# Predictions of a model fitted to DFT for materials that may not exist (not simulated directly)

With ML-r2SCAN, we obtain for Ti2N3F5 (P-3) an ε(0) of 9. With ML-r2SCAN, we obtain for Tl2CaV4O12 (P4/nbm) an ε(0) of 13. Calculations on cesium dysprosium selenide (CsDySe₂) (R3̄m) with ML-r2SCAN and r2SCAN+rVV10 yield an ε(0) of 12. Calculations on Ag₂Cr₃Hf₄Ge₃O₂₄ (R32) with ML-r2SCAN yield an ε(0) of 11. With ML-r2SCAN and r2SCAN+rVV10, we obtain for YZnInS3 (P21/c) an ε(0) of 25. Calculations on TlBiSe2 (R-3m) with ML-r2SCAN yield an ε(0) of 90. With ML-r2SCAN and HSE06, we obtain for Gd(SeO₃)F (Pnma) an ε(0) of 8. With ML-r2SCAN and HSE06, we obtain for Bi₃B₇O₁₂ (P1̄) an ε(0) of 9. With ML-r2SCAN, we obtain for BaCd(O₂)₂ (C2/m) an ε(0) of 12. With ML-r2SCAN and r2SCAN+rVV10, we obtain for CdInAlTeSe₃ (P1) an ε(0) of 10. With ML-r2SCAN, we obtain for NaPN₂ (I4̄2d) an ε(0) of 9. With ML-r2SCAN and r2SCAN+rVV10, we obtain for barium strontium sulfide (Ba₃SrS₄) (Cmmm) an ε(0) of 13. With ML-r2SCAN and HSE06, we obtain for cadmium aluminum cobalt sulfide (Cd₂AlCo₃S₈) (R3̄m) an ε(0) of 11. Calculations on Al₃SbTe₂Se (Cmc2₁) with ML-r2SCAN and r2SCAN+rVV10 yield an ε(0) of 10. With ML-r2SCAN, we obtain for KAlTi2O6 (Cm) an ε(0) of 17. With ML-r2SCAN+U, we obtain for thallium aluminum oxide (TlAl₃O₆) (R3) an ε(0) of 14.